These calculated values have been blurred a little, so none is exact

At the approximate HSE06 level, a nearest-neighbor pair of an O vacancy and a vacancy on the O site in rutile GeO2 (P42/mnm) shows a E_B (neutral) of 1.24 eV.
According to approximate HSE06, Mg substituting for Si paired with Sc in place of one Si atom in 4H-SiC (P63mc) has a transition level below conduction band (-2/-3) of 1.87 eV.